The Cr_Cu defect in rhombohedral Cu1 Ga1 O2 (R-3m, rhombohedral) was studied in ML-r2SCAN with HSE06 band edges (remark: further charges may be stable), where its (−/0) level relative to the valence band maximum equals 2.56 eV.